ML-r2SCAN meta-GGA gives AgAlTmSbS5 (Imma, orthorhombic) a bulk modulus of 71 GPa. ML-r2SCAN meta-GGA predicts that the amorphous SiO2/HfO2 interface modified by an oxide layer of 75 at.% Ho and 25 at.% Tb on a cation basis (remark: a learned potential made the glass; this method failed a lab check; the HfO2 is largely crystalline) has a threshold shift of -0.359 V. an ML model of a dielectric-dependent hybrid + spin-orbit coupling gives Ba0.5Pb0.5HfO3/SrZr0.75Ti0.25O3 on PrScO3(001) (remark: this method failed a lab check) a hole barrier from the first layer into the second of 0.79 eV. ML-r2SCAN meta-GGA gives amorphous Si50Ge25P22Sr3 oxide (remark: a learned potential made the glass) a static dielectric constant of 4.84. ML-r2SCAN meta-GGA predicts that Sc3Ag2Zn (P-3m1) has a plasma frequency of 4.16 eV. an ML model of the study of adsorption in HSE06+D4 (starting from r²SCAN's structures) predicts that a ThZnN2(110) slab (I-42d, tetragonal) has an adsorption energy of H by HSE06+D4 of -0.52 eV. ML-r2SCAN meta-GGA gives Tl4In6Si2As3Pt10 (Cmc21, orthorhombic) a formation energy of -0.46 eV/atom. ML-HSE06 hybrid DFT predicts that Pd4Fe2In4BeHf3 (P-3m1, trigonal) has a predicted band gap of 0.00 eV. ML-r2SCAN meta-GGA gives a La2Mg(110) slab (I4/mmm, tetragonal) a work function of 3.04 eV. ML-r²SCAN+rVV10 predicts that InSe2 (C2/m, monoclinic) has an electron effective mass of 0.190 m_e. ML-r²SCAN with HSE06 band edges predicts that YB12 on ZnS(110) (remark: this method failed a lab check) has an electron barrier of 1.10 eV. ML-r²SCAN with HSE06 band edges predicts that YPt2 on AlN(10-10) (remark: this method failed a lab check) has an electron barrier of 3.10 eV. ML-r²SCAN+U predicts that BiAl3Sb2O9 (I4/mmm, tetragonal) has an electron effective mass of 0.55 m_e. ML-r2SCAN meta-GGA predicts that the (112) surface of HfZrCuZn (P4mm) has a surface energy of 1.87 J/m2. ML-HSE06 hybrid DFT gives C5H9N3 (P21/c, monoclinic) a predicted band gap of 5.32 eV. ML-HSE06 hybrid DFT predicts that melt-quenched amorphous Si0.65La0.26Sr0.09O0.965N0.543 (remark: a learned potential made the glass) has a predicted gap with tail states of 4.29 eV.